Estimated by a model fitted to DFT

According to surrogate r2SCAN+rVV10, CdSiAs2(110) covered by Rh(111) (remark: this method failed a lab check: work of separation) has a work of separation of 2.8 J/m².
According to surrogate r2SCAN+rVV10, Ni2Si(100) covered by NbPd3(101) has a work of separation of 4.8 J/m².
At the surrogate r2SCAN+rVV10 level, Li3P(0001) covered by Hf5Te4(110) (remark: this method failed a lab check: work of separation) shows a work of separation of 0.6 J/m².
According to surrogate r2SCAN+rVV10, Pm-3m KMgF3(100) on Pnma Sr2Si(001) has a work of separation of 0.7 J/m².
According to surrogate r2SCAN+rVV10, a film of Ce(001) on ZrSiO4(101) (remark: this method failed a lab check: a work of adhesion's change between two substrates) has a work of separation of 1.9 J/m².
According to surrogate r2SCAN+rVV10, FePt(001) covered by RuO2(101) has a work of separation of 3.6 J/m².
According to surrogate r2SCAN+rVV10, P-3m1 MgI2(0001) on R-3m Bi2GeTe4(0001) has a work of separation of 0.2 J/m².
According to surrogate r2SCAN+rVV10, TcP3(100) covered by Ca2Sn(100) has a work of separation of 1.3 J/m².